Estimated by a model fitted to DFT

wurtzite GaN (space group P63mc), Ba on Ga's site next to S on N's site by ML-HSE06 → binding energy associated with Ba_Ga(0) + S_N(+1) → Ba_Ga–S_N(+1) 0.26 eV
4H-SiC (space group P63mc), P_C substitutional defect in the first coordination shell of a single Pd atom replacing C by estimated HSE06 → defect-pair binding energy for P_C(+1) + Pd_C(+1) → P_C–Pd_C(+2) -0.31 eV
baddeleyite-type HfO2, substitutional Se on the O site and Y at a site normally held by Hf on neighbouring sites by ML-HSE06 → binding energy (Fermi level at mid-gap) 0.18 eV